Estimates from a network trained on simulations (not calculations):

ML-r2SCAN+D3 run on a-Se0.48Ga0.28S0.16Ge0.08 (remark: a learned potential made the glass) finished: formation energy = -0.48 eV atom⁻¹